Machine-learning estimates, not calculations

Q: What does estimated HSE06 give for As on Si's site next to Mg on Si's site in diamond cubic Si (remark: shallow levels aren't counted)?
A: The position of the 0/-1 level above the VBM is 0.33 eV.

Task: estimate the estimated HSE06 result for a Ga atom occupying a Ce site paired with N in place of one O atom in fluorite CeO2.
Answer: pair binding energy at total charge +6 2.35 eV

Q: What does ML-estimated HSE06 give for a S_C substitution beside cobalt at a carbon site in zinc-blende SiC?
A: The binding energy (positive if they attract) (Co_C(+1) + S_C(+2) → Co_C–S_C(+3)) is -0.66 eV.

Task: estimate the ML-predicted HSE06 result for N on Se's site next to Sc on Zn's site in zinc-blende ZnSe [F-43m].
Answer: neutral binding energy 3.19 eV

Task: estimate the estimated HSE06 result for a nearest-neighbor pair of the Zr vacancy and substitutional S on the O sublattice in monoclinic ZrO2 [P21/c].
Answer: pair binding energy for a Fermi level at the host's own trapped hole's level 5.56 eV

Q: What does ML-predicted r2SCAN give for vacancy-mediated Te_Si (V_Si partner) in NiSi (orthorhombic)?
A: The hopping barrier for long-range diffusion is 1.87 eV.

Task: estimate the ML-estimated HSE06 result for F on O's site next to interstitial Li in A-La2O3.
Answer: binding energy when E_F lies at mid-gap -0.12 eV

Task: estimate the ML-estimated HSE06 result for the As_Al-Re_Al complex in wurtzite AlN.
Answer: neutral-state association energy 0.8 eV